SrLa2CeN4 [C2/m, No. 12] by ML-r2SCAN meta-GGA -> electron effective mass 1.14 m_e